# Output of a DFT surrogate for known or invented materials (not first-principles results)

* Ca3In7NiPd (P4/mmm): ML-DFT (r2SCAN) lowest plasmon excitation energy 11.8 eV
* Sr3Pd4Zn7 (C2/m): ML-DFT (r2SCAN) lowest plasmon excitation energy 10.4 eV
* Ba2Zn6Bi13As3Pt12Au4 (P-4m2): ML-r2SCAN+rVV10 lowest plasmon excitation energy 12.7 eV
* SrMg2Bi (Cmcm): ML-DFT (r2SCAN) lowest plasmon excitation energy 10.7 eV
* CaNbZn19Au2 (Amm2): ML-DFT (r2SCAN) lowest plasmon excitation energy 12.4 eV
* Hf3PdCu2Al3 (P-62m): ML-DFT (r2SCAN) lowest plasmon excitation energy 16.3 eV
* Sc9In5Rh5Au (Cmmm): ML-DFT (r2SCAN) lowest plasmon excitation energy 12.6 eV
* Sc5Cu3Ni5Ir5Pt2 (R-3m): ML-DFT (r2SCAN) lowest plasmon excitation energy 12.6 eV
* CaGaCd (P-1): ML-DFT (r2SCAN) lowest plasmon excitation energy 11.5 eV
* Sc6PrAs2Br3 (C2/m): ML-DFT (r2SCAN) lowest plasmon excitation energy 15.6 eV
* Ta2CuZn3 (P63/mmc): ML-DFT (r2SCAN) lowest plasmon excitation energy 17.4 eV
* YPd3 (R-3m): ML-DFT (r2SCAN) lowest plasmon excitation energy 8.9 eV